Surrogate-model predictions

* monoclinic ZrO2 (P21/c), one Be atom in place of a host Zr atom immediately neighbouring one Nb atom in place of a host Zr atom: ML-predicted HSE06 (remark: shallow levels aren't counted) transition level above valence band (+1/-1) 1.23 eV